Machine-learning estimates, not calculations

SiC, -2 state of In on the Si site paired with a Si vacancy, 3C; surrogate HSE06; hopping barrier for long-range diffusion 4.19 eV
monoclinic HfO2, vacancy-mediated Br_O (V_O partner) in the -1 charge state; estimated HSE06; rate-limiting migration barrier 3.36 eV